Surrogate-model predictions for real and hypothetical materials:

With ML-r2SCAN+rVV10, we obtain for amorphous Y74Ti26 oxide (remark: a learned potential made the glass) an energy of formation of -3.74 eV/atom. Calculations on amorphous Ta0.72Ga0.28O2.22 with ML-r2SCAN+rVV10 (remark: a learned potential made the glass) yield an energy of formation of -2.79 eV/atom. Calculations on Sn0.72Ga0.21Zr0.07 glass with ML-r2SCAN+rVV10 (remark: a learned potential made the glass) yield an energy of formation of 0.11 eV/atom. Calculations on amorphous silicon magnesium oxynitride (Si0.63Mg0.37O0.956N0.45) with ML-r2SCAN+rVV10 (remark: a learned potential made the glass) yield an energy of formation of -2.34 eV/atom. Calculations on amorphous lanthanum silicon oxynitride (La0.89Si0.11O0.745N0.54) with ML-r2SCAN+rVV10 (remark: a learned potential made the glass) yield an energy of formation of -2.65 eV/atom. With ML-r2SCAN+rVV10, we obtain for amorphous B0.42N0.36C0.22 (density 2.961 g/cm³) (remark: a learned potential made the glass) an energy of formation of -0.43 eV/atom. Calculations on amorphous Ta0.47Zr0.38Y0.15O2.16 with ML-r2SCAN+rVV10 (remark: a learned potential made the glass) yield an energy of formation of -3.39 eV/atom. Calculations on amorphous Ge0.39As0.25Se0.2Te0.16 with ML-r2SCAN+rVV10 (remark: a learned potential made the glass) yield an energy of formation of 0.01 eV/atom. Calculations on amorphous Hf0.57Mg0.36Sr0.07O1.57 with ML-r2SCAN+rVV10 (remark: a learned potential made the glass) yield an energy of formation of -3.48 eV/atom. Calculations on amorphous P65Ni35 oxide with ML-r2SCAN+rVV10 (remark: a learned potential made the glass) yield an energy of formation of -2.25 eV/atom. With ML-r2SCAN+rVV10, we obtain for amorphous Te0.35Ge0.28Se0.24As0.13 (remark: a learned potential made the glass) an energy of formation of -0.02 eV/atom. Calculations on amorphous P0.37Co0.33Fe0.19Si0.11 with ML-r2SCAN (remark: a learned potential made the glass) yield an energy of formation of -0.24 eV/atom. Calculations on amorphous Al65Zn18B12Ca5 oxide with ML-r2SCAN+rVV10 (remark: a learned potential made the glass) yield an energy of formation of -2.89 eV/atom. Calculations on amorphous Ni0.43N0.3P0.14In0.13 with ML-r2SCAN (remark: a learned potential made the glass) yield an energy of formation of -0.04 eV/atom. Calculations on amorphous Sn0.54Zn0.37Al0.09O1.58 with ML-r2SCAN+rVV10 (remark: a learned potential made the glass) yield an energy of formation of -1.82 eV/atom. With ML-r2SCAN+rVV10, we obtain for amorphous silicon boron strontium aluminum oxynitride (Si0.62B0.23Sr0.1Al0.05O0.48N0.853) (remark: a learned potential made the glass) an energy of formation of -1.70 eV/atom. With ML-r2SCAN+rVV10, we obtain for amorphous Sb19Te56Se25 (remark: a learned potential made the glass) an energy of formation of 0.01 eV/atom. With ML-r2SCAN+rVV10, we obtain for amorphous K21In17S62 (remark: a learned potential made the glass) an energy of formation of -0.72 eV/atom. With ML-r2SCAN+rVV10, we obtain for Ir-Ti glass (50 at.% Ti, balance Ir, density 2.445 g/cm³) (remark: a learned potential made the glass) an energy of formation of -0.79 eV/atom. Calculations on amorphous As26Ge9Se65 with ML-r2SCAN+rVV10 (remark: a learned potential made the glass) yield an energy of formation of -0.08 eV/atom. With ML-r2SCAN+rVV10, we obtain for Fe0.54Nb0.46 glass (density 2.550 g/cm³) (remark: a learned potential made the glass) an energy of formation of 0.33 eV/atom. Calculations on amorphous Zn0.55Ti0.24Zr0.21O1.45 with ML-r2SCAN+rVV10 (remark: a learned potential made the glass) yield an energy of formation of -2.62 eV/atom. Calculations on amorphous B0.57P0.34H0.09 (density 2.319 g/cm³) with ML-r2SCAN+rVV10 (remark: a learned potential made the glass) yield an energy of formation of 0.07 eV/atom. Calculations on amorphous Si0.59Y0.36B0.05O1.79 with ML-r2SCAN+rVV10 (remark: a learned potential made the glass) yield an energy of formation of -3.27 eV/atom. With ML-r2SCAN+rVV10, we obtain for amorphous Co74Si26 oxide (remark: a learned potential made the glass) an energy of formation of -2.08 eV/atom. Calculations on amorphous Te0.79Ge0.12Sb0.09 with ML-r2SCAN+rVV10 (remark: a learned potential made the glass) yield an energy of formation of 0.07 eV/atom. Calculations on Fe0.77B0.11Ga0.09Zr0.03 glass with ML-r2SCAN (remark: a learned potential made the glass) yield an energy of formation of 0.03 eV/atom. Calculations on amorphous Te0.84Sb0.11Ge0.05 with ML-r2SCAN+rVV10 (remark: a learned potential made the glass) yield an energy of formation of 0.08 eV/atom. Calculations on amorphous Sc0.42Hf0.41La0.17O1.71 with ML-r2SCAN+rVV10 (remark: a learned potential made the glass) yield an energy of formation of -3.77 eV/atom. Calculations on amorphous Si63Ta37 oxide with ML-r2SCAN+rVV10 (remark: a learned potential made the glass) yield an energy of formation of -2.98 eV/atom. Calculations on amorphous Si0.43Ta0.26B0.21Ca0.1O1.93 with ML-r2SCAN+rVV10 (remark: a learned potential made the glass) yield an energy of formation of -2.92 eV/atom. With ML-r2SCAN, we obtain for Fe0.55Co0.18B0.14Ag0.13 glass (remark: a learned potential made the glass) an energy of formation of 0.16 eV/atom.